Estimates for ideal, clean interfaces

Task: estimate the ML-r2SCAN+rVV10 result for VRh3(100) on Cr3C(011).
Answer: interfacial work of separation 5.37 J m-2

Q: What does ML-r2SCAN+rVV10 give for HfSi2(010) on hexagonal GaN(10-10) (remark: this method failed a lab check: work of separation)?
A: The interfacial work of separation is 2.24 J m-2.

Task: estimate the ML-r2SCAN+rVV10 result for MnGa(001) on Au(110).
Answer: interfacial work of separation 3.44 J m-2

Task: estimate the ML-r2SCAN+rVV10 result for Pd3Sn(100) on tetragonal HfO2(001) (remark: this method failed a lab check: work of separation).
Answer: interfacial work of separation 1.24 J m-2

Task: estimate the ML-r2SCAN+rVV10 result for Ni3Sn4(20-1) on Mo(110).
Answer: interfacial work of separation 3.44 J m-2

Q: What does ML-r2SCAN+rVV10 give for R-3m LiPb(10-11) on Cmcm MgTi2O5(110) (remark: this method failed a lab check: work of separation)?
A: The interfacial work of separation is 1.13 J m-2.

Task: estimate the ML-r2SCAN+rVV10 result for PbS(111) on BaZrO3(100).
Answer: interfacial work of separation 0.8 J m-2

Q: What does ML-r2SCAN+rVV10 give for RhSi(110) on NdPt2(110)?
A: The interfacial work of separation is 3.15 J m-2.